Surrogate-model predictions

Compound, Symmetry, Case, Theory, Remark, Result
α-quartz silica, No. 154, pair made of the oxygen self-interstitial and a potassium interstitial, surrogate HSE, -, binding energy (positive if they attract) (K_i(+1) + O_i(0) → K_i–O_i(+1)) 0.35 eV
CuAu-I ordered GaInAs2, -, "pair made of strontium substituting for gallium and boron substituting for gallium, an ordered alloy", surrogate HSE, shallow levels aren't counted, transition level above valence band (0/-1) 0.14 eV
monoclinic HfO2, P21/c, interstitial F next to interstitial N, ML-predicted HSE, shallow levels aren't counted, transition level above valence band (+1/0) 2.24 eV
h-boron nitride, -, pair made of a beryllium interstitial and chlorine substituting for nitrogen, ML-predicted HSE, -, binding energy (positive if they attract) (between neutral defects) 2.01 eV
zinc-blende ZnSe, No. 216, pair made of a carbon interstitial and carbon substituting for zinc, ML-HSE, shallow levels aren't counted, transition level above valence band (-1/-2) 2.27 eV
4H-silicon carbide, No. 186, pair made of tungsten substituting for carbon and a carbon-on-silicon antisite defect, ML-predicted HSE, shallow levels aren't counted, transition level above valence band (0/-1) 3.09 eV
HfSiO4, I41/amd, C on Hf's site next to a vacancy of Hf, estimated HSE, -, binding energy (positive if they attract) (C_Hf(0) + v_Hf(0) → C_Hf–v_Hf(0)) 1.53 eV
wurtzite aluminum nitride, -, "Mo_i diffusion, net charge +4", ML-estimated r²SCAN, -, migration barrier 2.16 eV
α-quartz germania, -, "Cr_i diffusion, net charge 0", ML-estimated r²SCAN, -, migration barrier 0.66 eV
cubic diamond (carbon), -, pair made of an oxygen interstitial and a substitutional silver impurity, surrogate HSE, shallow levels aren't counted, transition level above valence band (-2/-3) 4.88 eV
wurtzite zinc oxide, No. 186, pair made of lanthanum substituting for zinc and silver substituting for zinc, estimated HSE, -, binding energy (positive if they attract) (between neutral defects) 1.94 eV
alpha-Al2O3, R-3c, Ca on Al's site next to Li on Al's site, ML-predicted HSE, -, binding energy (positive if they attract) (Ca_Al(0) + Li_Al(+1) → Ca_Al–Li_Al(+1)) 1.4 eV
HfZrO4 (HZO), No. 7, "pair made of iodine substituting for oxygen and boron substituting for hafnium, an ordered alloy", ML-HSE, -, binding energy (positive if they attract) (B_Hf(+1) + I_O(+3) → B_Hf–I_O(+4)) 3.92 eV
tungstenite (tungsten disulfide), No. 194, pair made of zirconium substituting for tungsten and rhenium substituting for tungsten, estimated HSE, -, binding energy (positive if they attract) (Fermi level at mid-gap) 1.03 eV
ZrSiO4 (zirconium silicate), No. 141, pair made of a silicon vacancy and manganese substituting for silicon, estimated HSE, -, binding energy (positive if they attract) (Mn_Si(0) + v_Si(-3) → Mn_Si–v_Si(-3)) 0.84 eV
tetragonal tin monoxide, -, pair made of tantalum substituting for tin and potassium substituting for tin, surrogate HSE, -, binding energy (positive if they attract) (K_Sn(-1) + Ta_Sn(+1) → K_Sn–Ta_Sn(0)) 0.29 eV
β-gallium(III) oxide, -, pair made of a copper interstitial and a gallium vacancy, surrogate HSE, shallow levels aren't counted, transition level above valence band (-1/-2) 3 eV
beta-silicon nitride, -, pair made of tellurium substituting for nitrogen and beryllium substituting for silicon, ML-HSE, shallow levels aren't counted, transition level above valence band (+2/+1) 0.72 eV
c-silicon, -, pair made of a copper interstitial and a substitutional antimony impurity, surrogate HSE, -, binding energy (positive if they attract) (Sb_Si(+1) + Cu_i(+1) → Sb_Si–Cu_i(+2)) -0.4 eV
2H-molybdenum disulphide, No. 194, pair made of rhenium substituting for molybdenum and aluminum substituting for molybdenum, estimated HSE, -, binding energy (positive if they attract) (Al_Mo(-1) + Re_Mo(+1) → Al_Mo–Re_Mo(0)) 0.37 eV
C-type yttria, -, pair made of scandium substituting for yttrium and germanium substituting for yttrium, estimated HSE, shallow levels aren't counted, transition level above valence band (-2/-3) 5.22 eV
cubic gallium arsenide, -, pair made of niobium substituting for gallium and a gallium-on-arsenic antisite defect, estimated HSE, -, binding energy (positive if they attract) (Ga_As(-2) + Nb_Ga(+1) → Ga_As–Nb_Ga(-1)) 1.19 eV
hexagonal gallium nitride, -, pair made of a copper interstitial and a gallium vacancy, ML-estimated HSE, shallow levels aren't counted, transition level above valence band (0/-1) 1.47 eV
tetragonal rutile tin dioxide, -, pair made of a copper interstitial and a copper interstitial, surrogate HSE, shallow levels aren't counted, transition level above valence band (+2/+1) 2.74 eV